ML-r²SCAN gives CaMg14ZnO16 (space group Pmmm) a mean electron mass of 0.37 electron masses. ML-r2SCAN+U+rVV10 predicts that Rb10CaMn4Cl20 (space group C2/c) has a mean electron mass of 1.10 electron masses.